Calculated results with some random noise added

With approximate HSE06, we obtain for a nearest-neighbor pair of substitutional Mg on the Al sublattice and Hf replacing an Al atom in wurtzite AlN [P63mc] a neutral-state association energy of 5.41 eV.

With approximate HSE06, we obtain for the B_Si-C_Si pair in β-Si3N4 a transition level above valence band (+1/0) of -0.11 eV.

With approximate HSE06, we obtain for Ga on Hf's site next to Y on Hf's site in Hf0.5Zr0.5O2 in hafnia's polar orthorhombic form, with Hf and Zr in alternate (001) planes a transition level above valence band (-1/-2) of 1.25 eV.

Calculations on the H_i defect next to the Hf monovacancy in polar orthorhombic HfO2 with approximate HSE06 (remark: v_Hf can rearrange into a lower defect) yield a pair binding energy (v_Hf(-2) + H_i(+1) → v_Hf–H_i(-1)) of 1.74 eV.

Calculations on a complex of a Mg atom occupying a C site and a H interstitial in C [Fd-3m] with approximate HSE06 yield a binding energy of the pair in charge state -1 of 3.44 eV.

With approximate HSE06, we obtain for the +1 state of interstitial Li in wurtzite GaN a migration energy (along [0 0 1]) of 1.39 eV.

Calculations on Mg on Ga's site next to Sn on Ga's site in zinc-blende GaAs with approximate HSE06 yield an association energy for Mg_Ga(-1) + Sn_Ga(+1) → Mg_Ga–Sn_Ga(0) of 0.13 eV.

With approximate HSE06, we obtain for Si on In's site next to interstitial F in cubic In2O3 (remark: Si_In–F_i(0) is lower with its parts further apart; Si_In–F_i can rearrange into a lower defect; F_i can rearrange into a lower defect) a charge-neutral pair binding energy of 2.17 eV.

Calculations on B at a site normally held by C immediately neighbouring an interstitial H atom in zinc-blende SiC with approximate HSE06 yield an energy released by the reaction B_C(0) + H_i(+1) → B_C–H_i(+1) of 0.93 eV.

With approximate HSE06, we obtain for a single Hf atom replacing Al immediately neighbouring the N_O substitutional defect in rhombohedral LaAlO3 (remark: Hf_Al–N_O(+4) has rearranged away from the named sites; Hf_Al–N_O(+4) may not be converged) an energy released by the reaction Hf_Al(+1) + N_O(+3) → Hf_Al–N_O(+4) of -0.62 eV.

Calculations on substitutional Ge on the Y sublattice beside substitutional Ge on the Y sublattice in bixbyite Y2O3 with approximate HSE06 yield a CBM-referenced depth of ε(+2/0) of 2.03 eV.

Calculations on a Ge_Si substitution paired with a C_i interstitial in diamond cubic Si with approximate HSE06 yield a binding energy, neutral complex from neutral partners of -0.05 eV.

Calculations on W occupying one In site directly beside F at a site normally held by O in InGaZnO4 [P2/m] (an ordered alloy) with approximate HSE06 (remark: F_O–W_In(+4) may not be converged; W_In(+3) may not be converged) yield a binding energy (Fermi level at the valence band's top) of -0.74 eV.

With approximate HSE06, we obtain for substitutional Y on the Zr site next to the Ge-on-Zr substitution in m-ZrO2 an energy of the -1/-3 transition above the valence band top of 3.99 eV.

Calculations on one N atom in place of a host B atom paired with B substituting for N at nearest-neighbour distance in bulk hexagonal BN with approximate HSE06 (remark: the host may rearrange around N_B(-1)) yield a binding energy when E_F lies at the conduction band's bottom of 8.13 eV.

With approximate HSE06, we obtain for F_i in charge state -1 in zinc-blende ZnTe an energy barrier for diffusion (excluding formation) (in all three dimensions) of 0.27 eV.

Calculations on the nearest-neighbour pair of Ag on the Zn sublattice and N substituting for O in wurtzite ZnO [P63mc] with approximate HSE06 yield a ε(+3/+2) − E_V of 0.41 eV.

With approximate HSE06, we obtain for the O vacancy and the P-on-Si substitution side by side in zircon, ZrSiO4 a binding energy (positive if they attract) (between neutral defects) of 1.86 eV.

Calculations on the N_O substitutional defect adjacent to N at a site normally held by O in alpha-quartz SiO2 [P3221] with approximate HSE06 (remark: the host may rearrange around N_O–N_O(+2)) yield a complex binding energy for total charge +2 of 1.73 eV.

With approximate HSE06, we obtain for a N_O substitution next to an extra, interstitial Ga atom in β-Ga2O3 a binding energy of the neutral pair of 2.53 eV.

Calculations on the +1 state of mobile interstitial Li in Ge [Fd-3m] (diamond-cubic) with approximate r2SCAN yield an activation energy for migration (in all three dimensions) of 0.26 eV.

Calculations on substitutional gallium on the aluminum sublattice paired with a Cu_i interstitial in sapphire (Al2O3) with approximate HSE06 yield a stabilization energy of the pair in Ga_Al(0) + Cu_i(+3) → Ga_Al–Cu_i(+3) of 0.08 eV.

With approximate HSE06, we obtain for interstitial O directly beside an extra O atom between lattice sites in A-type La2O3 (remark: the host may rearrange around O_i(+2)) a reaction energy gain for O_i(0) + O_i(+2) → O_i–O_i(+2) of 0.03 eV.

With approximate r2SCAN, we obtain for vacancy-mediated Hf diffusion in TiO2 [I41/amd] (anatase, on Ti's site, paired with a vacancy of Ti, charge -4) (remark: The r2SCAN search in 216 sites also met a path whose top is at only about 2.3 eV) a hopping barrier for long-range diffusion (within the (1 0 -1) plane) of 2.41 eV.

Calculations on a complex of the N-on-Se substitution and a vacancy left by a missing Zn atom at nearest-neighbour separation in zinc-blende ZnSe with approximate HSE06 (remark: N_Se–v_Zn can rearrange into a lower defect) yield a binding energy (positive if they attract) (Fermi level at the conduction band's bottom) of -1.52 eV.

Calculations on a N_O substitution paired with the Mg vacancy in B1 MgO with approximate HSE06 (remark: N_O–v_Mg can rearrange into a lower defect) yield an energy lowering upon pairing, N_O(+1) + v_Mg(-2) → N_O–v_Mg(-1) of 1.48 eV.

Calculations on the nearest-neighbour configuration of the H_i defect and Ta occupying one Mo site in bulk 2H-MoS2 with approximate HSE06 yield a transition level above valence band (0/-1) of 2.18 eV.

With approximate HSE06, we obtain for Sn in interstitial configuration with charge +2 in WSe2 (bulk 2H) (remark: r2SCAN's barrier changed by -0.26 eV from the smaller supercell to the larger, so it may not be converged in the cell's size) an activation energy for migration (within the (0 0 1) plane) of 1.34 eV.

Calculations on the 1NN complex of Sc occupying one Ti site with substitutional Na on the Sr site in tetragonal SrTiO3 with approximate HSE06 (remark: sensitive to the host's soft mode; the perfect host can distort, which the reference lacks) yield a complex binding energy with E_F at the conduction band's bottom of -0.11 eV.

Calculations on B at a site normally held by Be next to Li occupying one Be site in bromellite (BeO) with approximate HSE06 yield a transition level above valence band (0/-2) of 8.08 eV.